* amorphous Ga0.32Sr0.29Mg0.26Sn0.13O1.29: ML-r2SCAN+rVV10 (remark: a learned potential made the glass) ρ 4.73 g/cm³